Surrogate-model predictions

hexagonal close-packed Lu(10-10)/cubic ZnSe(100) junction
functional: ML-estimated r²SCAN+rVV10
remark: this method failed a lab check: work of separation
work of separation: 2.75 J/m²

P63/mmc Zn(10-10) on Pnma SrCaGe(100)
functional: ML-estimated r²SCAN+rVV10
remark: this method failed a lab check: work of separation
work of separation: 1.19 J/m²

R-3m Bi2Se3(0001) on Cmcm Gd3NbO7(100)
functional: ML-estimated r²SCAN+rVV10
work of separation: 0.72 J/m²

body-centered cubic Mo(110)/antiperovskite Ti3AlC(100) junction
functional: ML-estimated r²SCAN+rVV10
work of separation: 4.44 J/m²

P4/mmm FePt(001) on I41/amd YSi2(103)
functional: ML-estimated r²SCAN+rVV10
work of separation: 4.91 J/m²

D019 Ti3Al(10-10)/hexagonal SrIn2P2(0001) junction
functional: ML-estimated r²SCAN+rVV10
remark: this method failed a lab check: work of separation
work of separation: 2.65 J/m²

cubic Laves phase YRh2(111)/tetragonal NbAs(001) junction
functional: ML-estimated r²SCAN+rVV10
work of separation: 3.4 J/m²

TiSi2(010) [Fddd]/cubic Ir(100) junction
functional: ML-estimated r²SCAN+rVV10
work of separation: 5.25 J/m²

Ni(111) on Pd-ended PdCoO2(0001) (delafossite structure)
functional: ML-estimated r²SCAN+rVV10
remark: this method has passed no lab check, and failed one on pairs that react
work of separation: 4.75 J/m²

rhombohedral RbLuO2(0001)/tetragonal YPO4(110) junction
functional: ML-estimated r²SCAN+rVV10
work of separation: 0.26 J/m²

Cmcm NiB(010) on R-3m RbNdSe2(10-11)
functional: ML-estimated r²SCAN+rVV10
remark: this method failed a lab check: work of separation
work of separation: 0.61 J/m²

rhombohedral Pt2Te3(0001)/trigonal PtS2(0001) junction
functional: ML-estimated r²SCAN+rVV10
remark: this method failed a lab check: work of separation
work of separation: 0.3 J/m²

cubic YZn(100)/tetragonal Cr5B3(001) junction
functional: ML-estimated r²SCAN+rVV10
work of separation: 3.93 J/m²

tetragonal TiAl3(001)/triclinic Nb2Se9(001) junction
functional: ML-estimated r²SCAN+rVV10
remark: this method failed a lab check: work of separation
work of separation: 2.07 J/m²

L12 PaIr3(111)/trigonal Se(10-10) junction
functional: ML-estimated r²SCAN+rVV10
remark: this method failed a lab check: work of separation
work of separation: 2.58 J/m²

I4/m Ta4N5(001) on Pn-3m SiC2N4(100)
functional: ML-estimated r²SCAN+rVV10
remark: this method failed a lab check: work of separation
work of separation: 2.03 J/m²

RuAl(110)–BaF2(110) interface
functional: ML-estimated r²SCAN+rVV10
remark: this method failed a lab check: a work of adhesion's change between two substrates
work of separation: 0.41 J/m²

orthorhombic AgCuS(001)/tetragonal LaOF(101) junction
functional: ML-estimated r²SCAN+rVV10
work of separation: 0.78 J/m²

Pm-3n V3Sb(110) on P-3m1 SiTe2(10-10)
functional: ML-estimated r²SCAN+rVV10
work of separation: 3.94 J/m²

cubic InSb(110)/cubic KBr(110) junction
functional: ML-estimated r²SCAN+rVV10
work of separation: 0.44 J/m²

P-6m2 NbN(10-11) on I41/amd Sn(100)
functional: ML-estimated r²SCAN+rVV10
work of separation: 2.75 J/m²

hexagonal LaGa2(10-11)/tetragonal WB(001) junction
functional: ML-estimated r²SCAN+rVV10
work of separation: 2.57 J/m²

orthorhombic InI(010)/rhombohedral B(01-12) junction
functional: ML-estimated r²SCAN+rVV10
work of separation: 1.81 J/m²

hexagonal Mg(10-10)/zircon-type TaBO4(110) junction
functional: ML-estimated r²SCAN+rVV10
remark: this method failed a lab check: work of separation
work of separation: 1.49 J/m²

antifluorite Ir2P(111)/orthorhombic GeS(100) junction
functional: ML-estimated r²SCAN+rVV10
remark: this method failed a lab check: work of separation
work of separation: 1.61 J/m²

cubic Mo3Si(111)/β-Zr2N2S(0001) junction
functional: ML-estimated r²SCAN+rVV10
remark: this method failed a lab check: work of separation
work of separation: 3.04 J/m²

trigonal MgO2H2(0001)/rhombohedral Ba2PCl(01-12) junction
functional: ML-estimated r²SCAN+rVV10
work of separation: 0.45 J/m²

cubic MnO(100)/sodalite-type Ca4Al6O13(100) junction
functional: ML-estimated r²SCAN+rVV10
work of separation: 1.32 J/m²

Pm-3n Nb3Te(111) on P63/mmc Cr2AlC(0001)
functional: ML-estimated r²SCAN+rVV10
work of separation: 4.04 J/m²

cation-ordered rock-salt Li3NbO4(100)/tetragonal AgLaOS(001) junction
functional: ML-estimated r²SCAN+rVV10
work of separation: 0.73 J/m²

hexagonal Ti(10-10)/hexagonal MoN(10-10) junction
functional: ML-estimated r²SCAN+rVV10
work of separation: 4.95 J/m²

Fm-3m Co2FeAl(110) on P21/c Pd7Se2(001)
functional: ML-estimated r²SCAN+rVV10
work of separation: 3.1 J/m²